Q: What does ML-r2SCAN give for Ca2Mo2Ge2C (C2/m)?
A: The first (lowest) plasmon energy is 16.2 eV.

Q: What does ML-r2SCAN give for orthorhombic Ga4RhSc (Cmcm)?
A: The first (lowest) plasmon energy is 15.0 eV.